{"compound": "YFePt", "space_group": "Pm", "method": "ML-DFT-r2SCAN", "resistivity times mean free path along best axis [×10⁻¹⁶ Ω m²]": 18.4}
{"compound": "Hf3Fe5As4", "space_group": "No. 6", "method": "ML-DFT-r2SCAN", "resistivity times mean free path [×10⁻¹⁶ Ω m²]": 59.9}
{"compound": "Pd7AuTe2", "space_group": "I4/mmm", "method": "ML-DFT-r2SCAN", "unscreened plasma energy of free electrons [eV]": 4.59}
{"compound": "Sc6Mn3AlCr3As2S11", "space_group": "Pmmn", "method": "ML-DFT-r2SCAN", "interband ε2 (5 eV)": 7.20}
{"compound": "AlGe2", "space_group": "No. 194", "method": "ML-DFT-r2SCAN", "interband ε2 (1.5 eV)": 12.4}
{"compound": "Cs2Cr2SnGeS8", "space_group": "No. 3", "method": "ML-DFT-r2SCAN", "electron density of states mass [m_e]": 1.89}
{"compound": "LiBa4Ru", "space_group": "No. 216", "method": "ML-DFT-r2SCAN", "size of the spin polarisation at Fermi level [%]": 6.2}
{"compound": "SmIn2Cu2Au8", "space_group": "No. 123", "method": "ML-DFT-r2SCAN", "states at Fermi level [per eV per atom]": 0.332}
{"compound": "TaMo3", "space_group": "No. 42", "method": "ML-DFT-r2SCAN", "elastic constant (C11) [GPa]": 443}
{"compound": "palladium disulfide (PdS2)", "space_group": "No. 13", "system": "temp. 300 K", "method": "ML-r²SCAN+rVV10", "isochoric heat capacity [MJ/(m³ K)]": 1.91}
{"compound": "NaMg13", "space_group": "No. 226", "method": "ML-DFT-r2SCAN", "longitudinal sound speed [km/s]": 6.28}
{"compound": "Mg3Ag4Pd3Au6", "space_group": "No. 164", "method": "ML-DFT-r2SCAN", "reflectance (633 nm) [%]": 69.5}
{"compound": "Sr2GdScSe4S2", "space_group": "Pm", "method": "ML-r²SCAN+rVV10", "distance to the next conduction band of its spin [eV]": 0.18}
{"compound": "BaCa2Ti", "space_group": "I4/mmm", "method": "ML-DFT-r2SCAN", "reflectance (650 nm) [%]": 62.4}
{"compound": "PaNpO4", "space_group": "No. 166", "method": "ML-r²SCAN+U", "hole mass (in the ab plane) [m_e]": 4.2}
{"compound": "Y2NbB6", "space_group": "P6/mmm", "method": "ML-DFT-r2SCAN", "interband ε2 (5 eV)": 8.6}